Estimates, from a fitted model

Columns: ML-estimated heat conductivity [W/(m K)]; ML-estimated highest phonon frequency [cm⁻¹]; ML-estimated indentation hardness [GPa]
RbCu5As3: 10.5, 234, 2.06
ytterbium vanadium oxide (YbV₃O₉): 2.79, 1013, 6.3
Ca1 Co1 O1 S1: 3.49, 615, 3.65
intermetallic ZnSnW: 12.4, 251, 5.1
TiGe3: 29.2, 289, 4.54
Ge3 O12 Ta4: 2.23, 895, 8.9
K2AgF3: 1.50, 272, 0.77
H1 Se1 Tb1: 3.96, 843, 4.62
Rb3Eu2Mg3Bi7: 0.98, 214, 1.25
praseodymium indium phosphide (PrIn₂P₃): 2.67, 324, 4.46
rubidium magnesium bismuth oxide (RbMgBiO₃): 1.28, 665, 3.54
Pr3GaO6: 2.52, 642, 8.0
O1 Re1 Se1 Zn1 [P4/nmm]: 3.45, 578, 4.20
As1 La1 Si1: 3.01, 383, 5.4
intermetallic AlVFe: 15.5, 399, 7.0
O1 P4 Si3: 7.0, 787, 7.6
Hg0.55Cd0.45S: 1.62, 317, 1.00
C1 Mg19 S18 Se3: 1.94, 529, 2.39